Estimated by a model fitted to DFT

ML-r2SCAN predicts that interstitial Lu diffusion in 3C-SiC (F-43m, cubic) (triply positive) has a migration barrier of 2.86 eV.
ML-predicted r2SCAN gives interstitial Cu diffusion in monoclinic HfO2 (P2_1/c, monoclinic) (singly negative) a migration barrier of 1.99 eV.
ML-estimated r2SCAN predicts that the Br–vacancy pair moving on the N sublattice in wurtzite AlN (P6_3mc, hexagonal) (triply positive) has a migration barrier of 4.45 eV.
surrogate HSE06 gives interstitial vanadium diffusion in zinc-blende BAs (F-43m, cubic) (singly positive) a migration barrier of 2.29 eV.
surrogate r2SCAN predicts that interstitial He diffusion in bcc Nb (Im-3m, cubic) has a migration barrier of 0.12 eV.
ML-estimated r2SCAN predicts that the Se–vacancy pair moving on the O sublattice in tetragonal ZrO2 (P4_2/nmc, tetragonal) (net charge 0) has a migration barrier of 2.91 eV.
ML-predicted r2SCAN gives Cu migration by the interstitial mechanism in HfSiO4 (I41/amd) (zircon-type, charge 0) a migration barrier of 0.18 eV.
ML-estimated r2SCAN predicts that the P–vacancy pair moving on the Ta sublattice in bcc Ta (Im-3m, cubic) has a migration barrier of 1.06 eV.
surrogate r2SCAN gives interstitial Ni diffusion in rutile TiO2 (P4_2/mnm, tetragonal) (triply positive) a migration barrier of 1.24 eV.
surrogate r2SCAN gives the Ta–vacancy pair moving on the Ag sublattice in fcc Ag (Fm-3m, cubic) a migration barrier of 0.64 eV.
ML-estimated r2SCAN gives interstitial B diffusion in wurtzite ZnO (P6_3mc, hexagonal) (singly positive) a migration barrier of 1.06 eV.
ML-predicted HSE06 gives the Mn–vacancy pair moving on the In sublattice in zinc-blende InP (F-43m, cubic) (doubly negative) a migration barrier of 1.99 eV.
surrogate r2SCAN gives K migration by the vacancy mechanism in GaP (F-43m) (zinc-blende, on Ga's site, paired with a vacancy of Ga, charge -5) a migration barrier of 2.36 eV.
surrogate r2SCAN gives interstitial Se diffusion in diamond-cubic C (Fd-3m, cubic) (doubly negative) a migration barrier of 5.5 eV.
ML-predicted r2SCAN gives interstitial Pt diffusion in bulk 2H-WSe2 (P6_3/mmc, hexagonal) (net charge 0) a migration barrier of 1.28 eV.
estimated HSE06 predicts that interstitial Na diffusion in bixbyite Y2O3 (Ia-3, cubic) (singly positive) has a migration barrier of 1.33 eV.